Surrogate-model predictions

Compound; Functional; Remark; W_sep [J/m2]
hexagonal Co(0001) on a cubic ScNiSb(110) substrate; ML-r2SCAN+rVV10; this method failed a lab check: work of separation; 2.91
WC-type MoP(10-11) on a B2 TiRe(110) substrate; ML-r2SCAN+rVV10; -; 5.03
cubic Pd3Sn(110) on an orthorhombic InVO4(010) substrate; ML-r2SCAN+rVV10; this method failed a lab check: work of separation; 1.32
hexagonal CrSb(0001) on a trigonal BaMg2Sb2(0001) substrate; ML-r2SCAN+rVV10; this method failed a lab check: work of separation; 1.18
Li2O(110) (antifluorite structure)–Cu(111) interface; ML-r2SCAN+rVV10; this method failed a lab check: a work of adhesion's change between two substrates; 1.19
Cmcm Pd3Te2(021) on Cmc21 MoP2(010); ML-r2SCAN+rVV10; -; 1.73
hexagonal Ti2AlC(0001) on a B2 ErMg(111) substrate; ML-r2SCAN+rVV10; -; 3.08
Fm-3m NbC(100) on P42/mnm SnO2(100); ML-r2SCAN+rVV10; this method failed a lab check: work of separation; 1.59